Learned estimates of DFT results:

At the ML-r2SCAN+rVV10 level, CsGaBr<sub>4</sub>(11-20) surface (#161) (from the bulk band edges) shows an ionization potential of 7.33 eV.